# Learned estimates of DFT results for known or invented materials (not first-principles results)

compound, space group, functional, remark, result
Pr₈O₇Br₈, P4̄m2, ML-r2SCAN+rVV10, -, valence-band hole effective mass 4.5 mₑ
amorphous La₀.₆Ta₀.₄O₁.₉ on top of InGaAs₂, -, ML-r2SCAN with hybrid band edges, a learned potential made the glass; this method failed a lab check, conduction-edge offset (La₀.₆Ta₀.₄O₁.₉ relative to InGaAs₂) 2.79 eV